Output of a DFT surrogate for real and hypothetical materials (not first-principles results)

formula & space group & case & theory & surface energy [J/m^2] \\
\hline
Ca3SiN & Pm-3m & (111) surface & ML-DFT (r2SCAN) & 0.92 \\
Sr3Ac2O & Pbam & (010) surface & ML-r²SCAN+rVV10 & 0.50 \\
Al8Co9Si4Ir3 & Pmna & (211) surface & ML-DFT (r2SCAN) & 2.19 \\
Se$_{3}$O(10$\bar{1}$4) & R$\bar{3}$c & - & ML-DFT (r2SCAN) & 0.05 \\